## (0001) Mg12Pd7Al2 surface [#143]
an ML model of the study of adsorption in HSE06 (starting from r²SCAN's structures) results
HSE06 adsorption energy of OH: -1.57 eV

## NH4Eu(CdO4)2 [P21/c]
ML-r²SCAN+rVV10 results
estimated band-gap energy: 0.45 eV

## monolayer HfS2 on a ZrSiSe electrode
ML-r²SCAN+rVV10 results
unrelaxed work of separation W_sep: 0.25 J/m²

## SrCeBr6 [#81], H interstitial defect
an ML model of the study of a defect (r²SCAN+rVV10, against HSE06's band edges) results
remark: further charges may be stable
defect formation enthalpy at mid-gap E_F under the growth conditions most favourable to the defect: 0.78 eV

## Sc3InSe4 [#6]
ML-r²SCAN+rVV10 results
shear elastic modulus: 29.3 GPa

## Ca2NdNbO6 [#7], Ca antisite on the Nd site
ML-DD-RSH-CAM results
remark: further charges may be stable; 4f levels left out
trap level E_t − E_v (+/0): 1.51 eV

## Ba3V2O6 [#139], at 300 K
ML-r²SCAN+U results
κ_lat without phonon-isotope scattering: 5.4 W/m-K

## In0.75Al0.25As/InAs0.875P0.125 heterostructure on a (001) GaSb substrate
ML-HSE06+SOC results
remark: this method failed a lab check
conduction band step from the first layer to the second layer: -0.26 eV

## BiInS3 [P21/m], Bi on S's site
ML-r²SCAN+rVV10 with HSE06 band edges results
remark: further charges may be stable
trap level E_t − E_v (0/-): 0.97 eV

## Pm-3m Sr3BiN(100)/Fm-3m NaCl(100) junction
ML-r²SCAN+rVV10 results
remark: this method failed a lab check
interface separation energy: 0.58 J/m²

## CaCoC [#131]
ML-r2SCAN results
bulk resistivity at room temperature: 19.1 μΩ cm

## AlInBi2Te4 [#89]
ML-r²SCAN+rVV10 results
formation energy per atom: -0.27 eV per atom

## BaIn2SnO4 [Pbcn]
ML-r2SCAN results
shear elastic modulus: 24.0 GPa

## Im-3m Li(110) on P3121 Te(10-10), fit 2
ML-r²SCAN+rVV10 results
remark: this method failed a lab check
interface separation energy: 1.97 J/m²

## CuSn2TeS3 [#166]
ML-r²SCAN+rVV10 results
shear elastic modulus: 20.6 GPa

## As2Te3 [C2/m], O on As's site, in the growth that favours it most
ML-r²SCAN+rVV10 with HSE06 band edges results
remark: further charges may be stable
E_form (E_F at midgap): 1.18 eV